Estimates, from a fitted model

compound | ML-estimated thermal conductivity [W/(cm K)]
Au2ErO11RbW2: 0.0192
Na2MoOF5: 0.0163
Ba3AlSb3: 0.0084
Ba0.6La0.4B6: 0.361
As5Te2: 0.0135
sodium zirconium oxide (Na2ZrO3): 0.0418
scandium(III) iodide (ScI3): 0.0124
LiY0.97Pr0.03F4: 0.053
CuAgO: 0.0258
LiScTe2: 0.0160
Bi3Al5O12: 0.054
Y2Se3: 0.0259
Ca(KO)2: 0.0365
Sr5Pt2O9: 0.0238
Bi1.99Ca0.01Se3: 0.0121
Ag3Te4V: 0.0082